## ZrGa on diamond(110)
ML-r2SCAN results
interfacial energy γ: 3.57 J m⁻²

## Ti5Ge3 on Si(111), with segregated As
ML-r2SCAN results
interfacial energy γ: 0.49 J m⁻²

## trivanadium silicide/AlGaAs₂(001)
ML-r2SCAN results
interfacial energy γ: 0.94 J m⁻²

## CaAu₅/α-Ga₂O₃(0001)
ML-r2SCAN results
interfacial energy γ: -0.43 J m⁻²

## V₂Ga₅/silicon(111)
ML-r2SCAN results
interfacial energy γ: 1.09 J m⁻²

## PtTe/c-BN(001)
ML-r2SCAN results
interfacial energy γ: 4.34 J m⁻²

## PdZn/diamond(111)
ML-r2SCAN results
interfacial energy γ: 4.24 J m⁻²

## Zr₂Rh/cadmium selenide (0001̄)
ML-r2SCAN results
interfacial energy γ: -0.64 J m⁻²

## tungsten mononitride/SiGe(110)
ML-r2SCAN results
interfacial energy γ: -1.16 J m⁻²

## Y₅Si₃/InGaAs₂(001)
ML-r2SCAN results
interfacial energy γ: -1.22 J m⁻²

## zirconium diboride/AlGaAs₂(110)
ML-r2SCAN results
interfacial energy γ: 1.61 J m⁻²

## Pt₃Sn/AlGaAs₂(001)
ML-r2SCAN results
interfacial energy γ: 0.06 J m⁻²

## rhodium ditelluride/gallium phosphide (100)
ML-r2SCAN results
interfacial energy γ: 0.77 J m⁻²

## Ti₂Pd/CdZnTe₂(001)
ML-r2SCAN results
interfacial energy γ: 0.45 J m⁻²

## palladium monogermanide/AlGaN₂(101̄0)
ML-r2SCAN results
interfacial energy γ: 1.87 J m⁻²

## titanium aluminide/silicon(111)
ML-r2SCAN results
interfacial energy γ: 0.28 J m⁻²

## Ti₃Pd₅/diamond(100)
ML-r2SCAN results
interfacial energy γ: 3.39 J m⁻²

## ScAu/germanium(100)
ML-r2SCAN results
interfacial energy γ: 0.16 J m⁻²

## pentatungsten trisilicide/silicon(110), with In segregated at the interface
ML-r2SCAN results
interfacial energy γ: 1.43 J m⁻²

## ZrCu₅/boron arsenide (110)
ML-r2SCAN results
interfacial energy γ: 0.83 J m⁻²

## Sc3CoC4 on Si(111), with segregated Zn
ML-r2SCAN results
interfacial energy γ: 0.35 J m⁻²

## RhBi/silicon(100), with Ag segregated at the interface
ML-r2SCAN results
interfacial energy γ: -0.22 J m⁻²

## platinum/aluminum antimonide (110)
ML-r2SCAN results
interfacial energy γ: -2.91 J m⁻²

## Ta₂AlC/c-BN(110)
ML-r2SCAN results
interfacial energy γ: 3.00 J m⁻²